Al3C5CoFe2Zn(010) surface (C2/m); ML-RPBE; RPBE ΔE_ads(*H): -0.6 eV
MgNaO16Sn2Ta3W (P-42_1m); ML-r2SCAN; E_f: -2.6 eV per atom